Machine-learning estimates, not calculations

crystal & system & functional & neutral-state association energy [eV] \\
\hline
4H-SiC & nearest-neighbor pair of substitutional tellurium on the carbon sublattice and fluorine at a carbon site & ML-predicted HSE06 & 1.87 \\